trigonal Hg3ZrTe2F6 (No. 164) by ML-r2SCAN+rVV10 → average electron effective mass 0.6 mₑ
monoclinic Na3GdY2O6 (No. 12) by ML-r2SCAN+U → average electron effective mass 0.8 mₑ
orthorhombic Eu(OH)At (No. 62) by ML-r2SCAN meta-GGA → average electron effective mass 0.4 mₑ
monoclinic RbCP2O7 (No. 14) by ML-r2SCAN+U → average electron effective mass 12 mₑ
monoclinic Sr3Al2O6 (No. 8) by ML-r2SCAN meta-GGA → average electron effective mass 0.5 mₑ
triclinic C10H10BrNO3S (No. 2) by ML-r2SCAN+rVV10 → average electron effective mass 7 mₑ
K4Mo2O7(O2) (Cm) by ML-r2SCAN+rVV10 → average electron effective mass 18 mₑ
monoclinic PbU2S5 (No. 14) by ML-r2SCAN+rVV10 → average electron effective mass 14 mₑ
MgGa2GeSb4 (I-42m) by ML-r2SCAN, without spin-orbit coupling, over all directions → average electron effective mass 0.09 mₑ
rhombohedral AuMgF6 (No. 148) by ML-r2SCAN meta-GGA → average electron effective mass 14 mₑ
triclinic Rb3Ca2SrF9 (No. 1) by ML-r2SCAN meta-GGA → average electron effective mass 0.6 mₑ
Ca3InBi4B3O15 (R-3m) by ML-r2SCAN meta-GGA → average electron effective mass 0.9 mₑ
monoclinic GeI4·8H2O (No. 15) by ML-r2SCAN+rVV10 → average electron effective mass 0.7 mₑ
Li4OsH6 (R-3c) by ML-r2SCAN meta-GGA → average electron effective mass 0.9 mₑ
orthorhombic SrLaGa3Fe10MoO24 (No. 51) by ML-r2SCAN+U → average electron effective mass 4 mₑ
orthorhombic Rb3NbS4 (No. 62) by ML-r2SCAN+rVV10 → average electron effective mass 2.6 mₑ
monoclinic Bi7InSb8O32 (No. 5) by ML-r2SCAN meta-GGA → average electron effective mass 0.9 mₑ
Nb3Br8 (R-3m) by ML-r2SCAN+rVV10 → average electron effective mass 7 mₑ
monoclinic Zn2Mn(PO4)2 (No. 14) by ML-r2SCAN+U → average electron effective mass 0.5 mₑ
monoclinic RbCsNa2Br4 (No. 10) by ML-r2SCAN+rVV10 → average electron effective mass 0.4 mₑ
monoclinic RbIn3O5 (No. 10) by ML-r2SCAN+rVV10 → average electron effective mass 0.3 mₑ
monoclinic LaTbS3 (No. 11) by ML-r2SCAN meta-GGA → average electron effective mass 0.5 mₑ
orthorhombic Cs2Cu2HfTe4 (No. 21) by ML-r2SCAN+rVV10 → average electron effective mass 0.6 mₑ
monoclinic Mg2RuIrO6 (No. 12) by ML-r2SCAN meta-GGA → average electron effective mass 3 mₑ
monoclinic BaAgYTe2Se (No. 10) by ML-r2SCAN+rVV10 → average electron effective mass 0.5 mₑ
monoclinic In2HgCl6F2 (No. 12) by ML-r2SCAN meta-GGA → average electron effective mass 0.5 mₑ
RbScPb (P4/nmm) by ML-r2SCAN meta-GGA → average electron effective mass 1.1 mₑ
monoclinic C12H14N2O4S (No. 7) by ML-r2SCAN+rVV10 → average electron effective mass 7 mₑ
monoclinic Na2PtFe2O6 (No. 8) by ML-r2SCAN meta-GGA → average electron effective mass 7 mₑ
In2CoO4 (Cmce) by ML-r2SCAN+U → average electron effective mass 0.25 mₑ
MgZnSi2O6 orthopyroxene by ML-r2SCAN meta-GGA → average electron effective mass 0.4 mₑ
C17Na11ClO2 (P21) by ML-r2SCAN+rVV10 → average electron effective mass 1.4 mₑ